TbSnO3Cl in C2/m | ML-r²SCAN (remark: without LO-TO splitting) | maximum zone-center phonon frequency (no LO-TO splitting): 699 cm^-1
Hf6CoAl2 in P-62m | ML-r²SCAN (remark: without LO-TO splitting) | maximum zone-center phonon frequency (no LO-TO splitting): 280 cm^-1
Mg4PdO6 in R-3c | ML-r²SCAN (remark: without LO-TO splitting) | maximum zone-center phonon frequency (no LO-TO splitting): 652 cm^-1
RbScAs2O7 in P-1 | ML-r²SCAN (remark: without LO-TO splitting) | maximum zone-center phonon frequency (no LO-TO splitting): 960 cm^-1